- La4Mo4W4N7 [Pban, No. 50]: ML-r²SCAN interband ε2 (0.5 eV) 31.8
- Ta6HgGa8C [R3m, No. 160]: ML-r²SCAN states at Fermi level 0.276 per eV per atom